Properties predicted by machine learning for possibly hypothetical materials (not simulated directly).

La4Sn3Au (Pmna) by ML-DFT-r2SCAN → bulk over shear modulus 2.1
AgCdPS4 (Pccn) by ML-DFT-r2SCAN → bulk over shear modulus 2.6
Y4P2AsTe (P2/m) by ML-r2SCAN+rVV10 → bulk over shear modulus 1.5
Sr3InO (P63/mmc) by ML-r2SCAN+rVV10 → bulk over shear modulus 2.8
MnSnGeAsP (P1) by ML-DFT-r2SCAN → bulk over shear modulus 1.7
LuMoPtO4 (Fd-3m) by ML-DFT-r2SCAN → bulk over shear modulus 3.3
Pt6NSn (I-42m) by ML-DFT-r2SCAN → bulk over shear modulus 5.0
Tb2Gd2TeO2 (P4/nmm) by ML-r2SCAN+rVV10 → bulk over shear modulus 2.1